Machine-learning estimates, not calculations

When F-43m BP(110) on Cmc21 ZrGeTe4(010) is calculated with estimated r²SCAN+rVV10, the work of separation (WoS) is 0.28 J m⁻².

We ran estimated r²SCAN+rVV10 on P4/mmm PdHg(101) on Pm-3n Mo3Si(100) and found that its work of separation (WoS) is 2.84 J m⁻².

We ran estimated r²SCAN+rVV10 on Pnma NiGe(001) on Fm-3m Co2FeSi(111) and found that its work of separation (WoS) is 4.15 J m⁻².

When olivine-type BeAl$_{2}$O$_{4}$(010) covered by cubic CdSe(110) is calculated with estimated r²SCAN+rVV10, the work of separation (WoS) is 0.63 J m⁻².